Predictions of a model fitted to DFT for possibly hypothetical materials (not calculations)

Within ML-r²SCAN, lead(II) fluoride (Pbcn) is found to have a formation energy per atom of -2.52 eV/atom.